Machine-learning estimates, not calculations

orthorhombic N2 O1 Si2 [Cmc2_1, no. 36], (Li_i + S_O) complex
functional: ML-estimated hybrid DFT (HSE06)
binding energy (positive if they attract) (S_O(+1) + Li_i(+1) → S_O–Li_i(+2)): -0.56 eV

tetragonal Hf1 O4 Si1 [I4_1/amd, no. 141], P hopping between interstitial positions, zircon-type, q=+3
functional: ML-DFT (r2SCAN)
migration barrier: 1.83 eV

hexagonal C1 Si1 [P6_3mc, no. 186], diffusion of the In_C-Va_C complex, 4H, q=+1
functional: surrogate hybrid DFT (HSE06)
migration barrier: 6.48 eV

alpha-SnO, (Y_Sn + Sc_Sn) complex
functional: estimated hybrid DFT (HSE06)
remark: shallow levels aren't counted
transition level above valence band (+2/0): 0.06 eV

monoclinic ordered Hf0.5Zr0.5O2 [Pc, no. 7], (Y_Zr + Sc_Zr) complex, modeled as an ordered alloy
functional: ML-predicted hybrid DFT (HSE06)
binding energy (positive if they attract) (Sc_Zr(+1) + Y_Zr(+1) → Sc_Zr–Y_Zr(+2)): 0.93 eV

Cd1 Te1, (Ti_Cd + F_Te) complex
functional: surrogate hybrid DFT (HSE06)
remark: shallow levels aren't counted
transition level above valence band (+3/+1): 0.4 eV

2H-WSe2 [P63/mmc], S on Se's site next to a vacancy of W
functional: estimated hybrid DFT (HSE06)
remark: shallow levels aren't counted
transition level below conduction band (0/-1): 0.98 eV

C-type Y2O3, (Fe_Y + C_O) complex
functional: ML-predicted hybrid DFT (HSE06)
binding energy (positive if they attract) (C_O(+6) + Fe_Y(0) → C_O–Fe_Y(+6)): 1.13 eV

hexagonal N1 Ta1 [P-6m2, no. 187], diffusion of the O_Ta-Va_Ta complex, WC-type
functional: surrogate DFT (r2SCAN)
migration barrier: 3.79 eV

Ge, (N_i + N_i) complex
functional: estimated hybrid DFT (HSE06)
binding energy (positive if they attract) (Fermi level at the conduction band's bottom): 2.39 eV

Cu, diffusion of the N_Cu-Va_Cu complex
functional: surrogate DFT (r2SCAN)
migration barrier: 1.01 eV

h-BN [P63/mmc], Si on B's site next to W on B's site
functional: estimated hybrid DFT (HSE06)
remark: shallow levels aren't counted
transition level above valence band (0/-1): 4.39 eV